Machine-learning estimates, not calculations

According to ML-predicted HSE06, interstitial carbon paired with a calcium atom occupying an aluminum lattice site (C_i–Ca_Al) in wurtzite AlN (space group P6_3mc) has a pairing energy for neutral defects (> 0 is attractive) of 2.51 eV.

At the ML-predicted HSE06 level, interstitial copper paired with a zirconium atom occupying a hafnium lattice site (Cu_i–Zr_Hf) in HfO2 (space group Pca2_1) (remark: shallow levels aren't counted) shows a (1+/2+) charge transition level above the VBM of 2.28 eV.

At the ML-estimated HSE06 level, C on O's site next to Ta on Ti's site in tetragonal SrTiO3 (space group I4/mcm) (remark: shallow levels aren't counted) shows a (5+/7+) charge transition level above the VBM of 1.86 eV.

At the ML-estimated HSE06 level, a tellurium atom occupying an oxygen lattice site paired with a lanthanum atom occupying a zirconium lattice site (Te_O–La_Zr) in monoclinic ZrO2 shows a pairing energy for La_Zr (q = -1) + Te_O (q = -1) ⇌ (La_Zr-Te_O) (q = -2) (> 0 is attractive) of 0.5 eV.

According to ML-predicted HSE06, Al on Hf's site next to Re on Hf's site in HfZrO4 (space group Pc) (an ordered alloy) has a pairing energy for Al_Hf (q = -1) + Re_Hf (q = -2) ⇌ (Al_Hf-Re_Hf) (q = -3) (> 0 is attractive) of -0.09 eV.

At the ML-predicted HSE06 level, Zr on Al's site next to interstitial C in alpha-Al2O3 (space group R-3c) (remark: shallow levels aren't counted) shows a (1+/2+) charge transition level above the VBM of 3.07 eV.

At the ML-predicted HSE06 level, a vacancy of O next to interstitial vanadium (V, which isn't a vacancy) in cubic Y2O3 (space group Ia-3) shows a pairing energy for Vac_O (q = +1) + vanadium_i (q = +2) ⇌ (Vac_O-vanadium_i) (q = +3) (> 0 is attractive) of -0.13 eV.

At the estimated HSE06 level, a molybdenum atom occupying a zinc lattice site paired with a silver atom occupying a zinc lattice site (Mo_Zn–Ag_Zn) in B4 ZnO shows a pairing energy for n-type limit, EF = Ec (> 0 is attractive) of 0.63 eV.

According to estimated HSE06, Al on Ga's site next to Se on O's site in beta-Ga2O3 (space group C2/m) has a pairing energy for Al_Ga (q = 0) + Se_O (q = 0) ⇌ (Al_Ga-Se_O) (q = 0) (> 0 is attractive) of -0.14 eV.

According to ML-estimated HSE06, interstitial chlorine paired with a tantalum atom occupying a cerium lattice site (Cl_i–Ta_Ce) in fluorite CeO2 has a pairing energy for Ta_Ce (q = +1) + Cl_i (q = -1) ⇌ (Ta_Ce-Cl_i) (q = 0) (> 0 is attractive) of 0.99 eV.

According to ML-HSE06, an yttrium atom occupying a silicon lattice site paired with a bismuth atom occupying a carbon lattice site (Y_Si–Bi_C) in 4H-SiC has a pairing energy for Bi_C (q = +1) + Y_Si (q = 0) ⇌ (Bi_C-Y_Si) (q = +1) (> 0 is attractive) of 1.22 eV.

According to ML-predicted HSE06, a rhenium atom occupying a boron lattice site paired with a carbon atom occupying a nitrogen lattice site (Re_B–C_N) in hexagonal BN has a pairing energy for C_N (q = 0) + Re_B (q = +2) ⇌ (C_N-Re_B) (q = +2) (> 0 is attractive) of 1.26 eV.

According to ML-r²SCAN, interstitial beryllium diffusion in SiO2 (space group P3_221) (α-quartz, neutral charge state) has a migration barrier of 1.08 eV.

According to ML-HSE06, interstitial hydrogen paired with a magnesium atom occupying a calcium lattice site (H_i–Mg_Ca) in cubic CaF2 (remark: shallow levels aren't counted) has a (1-/1+) charge transition level above the VBM of 6.05 eV.

At the ML-estimated HSE06 level, interstitial hydrogen paired with a nitrogen atom occupying an oxygen lattice site (H_i–N_O) in wurtzite BeO (space group P6_3mc) shows a pairing energy for p-type limit, EF = Ev (> 0 is attractive) of -1.19 eV.

According to ML-predicted HSE06, Ge on Si's site next to Ta on Si's site in β-Si3N4 (space group P63/m) has a pairing energy for Ge_Si (q = 0) + Ta_Si (q = +1) ⇌ (Ge_Si-Ta_Si) (q = +1) (> 0 is attractive) of 0 eV.

At the ML-HSE06 level, interstitial chromium paired with a calcium atom occupying a magnesium lattice site (Cr_i–Ca_Mg) in MgO (space group Fm-3m) shows a pairing energy for Ca_Mg (q = 0) + Cr_i (q = +2) ⇌ (Ca_Mg-Cr_i) (q = +2) (> 0 is attractive) of 0.12 eV.

According to ML-HSE06, an antimony atom occupying a tungsten lattice site paired with a niobium atom occupying a tungsten lattice site (Sb_W–Nb_W) in 2H-WSe2 (remark: shallow levels aren't counted) has a (2-/1-) charge transition level above the VBM of 0.33 eV.

According to estimated HSE06, interstitial nitrogen paired with a tin atom occupying a lanthanum lattice site (N_i–Sn_La) in A-La2O3 (remark: shallow levels aren't counted) has a (3+/4+) charge transition level above the VBM of 1.38 eV.

According to ML-estimated HSE06, phosphorus on a lattice site paired with gallium on a lattice site (P_C–Ga_C) in C (space group Fd-3m) has a pairing energy for Ga_C (q = +1) + P_C (q = +1) ⇌ (Ga_C-P_C) (q = +2) (> 0 is attractive) of -0.65 eV.

According to ML-estimated HSE06, interstitial manganese paired with a gallium atom occupying a germanium lattice site (Mn_i–Ga_Ge) in rutile GeO2 has a pairing energy for neutral defects (> 0 is attractive) of 3.61 eV.

According to surrogate r²SCAN, interstitial hafnium diffusion in ZrSiO4 (space group I4_1/amd) (zircon-type, 2+ charge state) has a migration barrier of 0.47 eV.

At the ML-HSE06 level, migration of the Cd_Ga–Vac_Ga pair in GaAs (space group F-43m) (zinc-blende, 4- charge state) shows a migration barrier of 2.07 eV.

According to estimated HSE06, a tantalum atom occupying a scandium lattice site paired with a magnesium atom occupying a scandium lattice site (Ta_Sc–Mg_Sc) in cubic Sc2O3 (space group Ia-3) has a pairing energy for neutral defects (> 0 is attractive) of 4.4 eV.

At the ML-estimated HSE06 level, Ag on B's site next to Mg on B's site in cubic BAs (space group F-43m) (remark: shallow levels aren't counted) shows an acceptor ionization energy (1-/0) of 0.53 eV.

According to surrogate HSE06, interstitial sodium paired with a boron atom occupying a germanium lattice site (Na_i–B_Ge) in zinc-blende Si0.5Ge0.5 (compositionally ordered alloy) has a pairing energy for EF = Ev + Eg/2 (> 0 is attractive) of 0.29 eV.